Surrogate-model predictions

SiC (space group F-43m), F migration by the interstitial mechanism, 3C, charge +1 / surrogate r2SCAN / long-range migration barrier: 2.4 eV
La2O3 (space group P-3m1), +2 state of the interstitial Sr atom, hexagonal / ML-predicted HSE06 / hopping barrier for long-range diffusion: 1.3 eV
zinc-blende AlAs (space group No. 216), diffusion of interstitial vanadium, 1+ charge state / estimated r2SCAN / migration barrier: 1.16 eV
MgO, Fe_int carrying total charge +1, rock-salt / ML-estimated r2SCAN / migration barrier: 0.27 eV
CaF2 (space group Fm-3m), F-site N with an adjacent F vacancy in the -1 charge state, fluorite-type / ML-predicted r2SCAN / migration barrier: 1.46 eV
Sc2O3, Ta interstitial with charge +2, bixbyite / ML-predicted HSE06 / migration barrier: 2.29 eV
GeO2 (space group P3121), interstitial Se atom in the -2 charge state, α-quartz / surrogate r2SCAN / hopping barrier for long-range diffusion: 0.56 eV
Pt (space group Fm-3m), F migration by the vacancy mechanism, fcc, on Pt's site, paired with a vacancy of Pt / estimated r2SCAN / rate-limiting migration barrier: 0.67 eV